ML-r²SCAN and r²SCAN+rVV10 gives monoclinic IrPtC4S12 (C2) a lattice contribution to the static dielectric constant of 0.75. ML-DFT (r2SCAN) gives Nb3Zn2Ni5P4Rh2 (P3m1) a Debye temperature of 439 K. ML-r²SCAN with HSE06 band edges predicts that Ba on Sr's site in SrMg(CO3)2 (R-3c) (remark: further charges may be stable) has a (-1/0) level's depth below the conduction band minimum of 0.90 eV. ML-DFT (r2SCAN) predicts that tetragonal B8Pt (I4/mmm) has a density of states at the Fermi level with spin-orbit coupling of 0.150 per eV per atom. ML-r²SCAN and HSE06 predicts that hexagonal Sb3ScVS7 (P63) has a highest e31,f under substrate clamping of 0.48 C m⁻². ML-DFT (r2SCAN) predicts that cubic Cu6BeSnS8 (F-43m) has a reflectivity at 550 nm of 11.3 %. ML-DFT (r2SCAN) gives orthorhombic Ca2HoZn4Si4 (Immm) a density of states at the Fermi energy of 0.308 per eV per atom. ML-DFT (r2SCAN) gives orthorhombic HfTi5 (Cmmm) an interband ε2 at 0.5 eV of 63.